Rough figures, taken from calculations and perturbed at random.

Approximate HSE06 Eb (> 0 is attractive) for neutral pair from neutral constituents for the (Al_C–C_i) defect complex in cubic diamond (C): 3.35 eV.
Evaluating the migration barrier within the (0 0 1) plane for vacancy-mediated sulfur diffusion on the oxygen sublattice in corundum Al2O3 (R-3c, rhombohedral, net charge 0) (remark: At the highest saddle the closed shell isn't the lowest electronic state) with approximate HSE06 gives 4.62 eV.
Density functional theory with approximate HSE06 puts the migration barrier for 3D percolation for vacancy-mediated fluorine diffusion on the oxygen sublattice in bixbyite Sc2O3 (Ia-3, cubic, triply positive) (remark: The guest and the vacancy have formal charges of one sign, so they may repel, and be kept together only by the definition) at 1.48 eV.
If approximate PBE0 is used for the (F_O–v_Hf) defect complex in zircon-type HfSiO4 (remark: the host may rearrange around F_O–v_Hf(+1)), the resulting (1+/1-) level relative to the valence band maximum is about 2.37 eV.
Here the migration barrier within the (0 0 1) plane for Cl_i migration in hexagonal BN (P63/mmc, hexagonal, singly negative) is given by approximate HSE06 as 0.21 eV.
Result for crystalline W3Al in contact with a-HfO2 (remark: a learned potential made the glass), approximate r2SCAN level, work of adhesion Wad for rigid separation: about 2.89 J m-2.
The approximate r2SCAN dopant energy at the interface relative to that in bulk GaAs for bismuth sitting on arsenic or phosphorus sites where the In0.5Ga0.5P layer meets the underlying GaAs(001) (0.78×10¹⁴ atoms/cm²) is about 0.0 eV.
In the approximate HSE06 description of Zn_i migration in zinc-blende BAs (F-43m, cubic, net charge 0) (remark: In r2SCAN a form with the displaced host atom further from the guest, or the host further rearranged, lies up to 0.3 eV below the lowest compact form), the migration barrier for 3D percolation is 1.36 eV.
As for cadmium sitting on gallium or indium sites where the In0.25Ga0.75N layer meets the underlying GaN(0001) (2.85×10¹⁴ atoms/cm²) (remark: a nearly equal site gives another shift), the E(In site, 2nd In0.25Ga0.75N atomic layer) − E(main interface site) with approximate r2SCAN comes out at about 0.01 eV.
Next is the (Hf_Al–Ti_Al) defect complex in AlN, where approximate PBE0 puts the acceptor ionization energy (0/1-) at about 6.06 eV.
The table lists the approximate HSE06 Eb (> 0 is attractive) for Sn_Ga[1+] + H_i[1+] ⇌ (Sn_Ga-H_i)[2+] for the (Sn_Ga–H_i) defect complex in monoclinic Ga2O3 as about -0.6 eV.
The approximate r2SCAN+rVV10 with HSE06 band edges VBO (B6O relative to Ba3SiO5) for the α-B6O (01-12)/tetragonal Ba3SiO5 (110) heterojunction is about 1.88 eV.
